Estimated by a model fitted to DFT

sinoite (N2OSi2), complex formed by an interstitial potassium atom and fluorine on the oxygen site | surrogate DFT-HSE06 (remark: shallow levels aren't counted) | (0/−2) defect level above the top of the valence band: 6.16 eV
monoclinic ZrO2 (P21/c), S on O's site next to interstitial Cu | ML-DFT-HSE06 (remark: shallow levels aren't counted) | (+4/+2) defect level above the top of the valence band: 1.52 eV
A-type La2O3, complex formed by zirconium on the lanthanum site and calcium on the lanthanum site | estimated DFT-HSE06 (remark: shallow levels aren't counted) | (+1/0) defect level above the top of the valence band: 0.66 eV
4H-CSi, complex formed by an interstitial oxygen atom and palladium on the carbon site | surrogate DFT-HSE06 (remark: shallow levels aren't counted) | (−2/−3) defect level above the top of the valence band: 3.1 eV
C (Fd-3m), complex formed by a substitutional sulfur atom and a substitutional potassium atom | ML-DFT-HSE06 (remark: shallow levels aren't counted) | (0/−1) defect level above the top of the valence band: 2.82 eV
wurtzite AlN (P63mc), As on Al's site next to Ti on Al's site | estimated DFT-HSE06 (remark: shallow levels aren't counted) | (+3/+2) defect level above the top of the valence band: 2.34 eV
HfSiO4 (I41/amd), Ga on Hf's site next to N on O's site | surrogate DFT-HSE06 (remark: shallow levels aren't counted) | (+1/0) defect level above the top of the valence band: 1.88 eV
zinc-blende InP (F-43m), Ga on P's site next to interstitial F | ML-DFT-HSE06 (remark: shallow levels aren't counted) | (+3/+1) defect level above the top of the valence band: 0.25 eV